At the ML-r2SCAN meta-GGA level, KNbB₂O₆ [No. 31] shows a maximum thickness-shear electromechanical coupling coefficient k² of 5.1 %.
According to ML-r2SCAN+rVV10 and r2SCAN, ZrSnTe3Po [Cmc21] has a maximum thickness-shear electromechanical coupling coefficient k² of 2.6 %.
According to ML-r2SCAN meta-GGA, SrLaCrGeO₆ [No. 216] has a maximum thickness-shear electromechanical coupling coefficient k² of 0.5 %.
According to ML-r2SCAN meta-GGA, AgAu2TaS4 [P-42m] has a maximum thickness-shear electromechanical coupling coefficient k² of 0.8 %.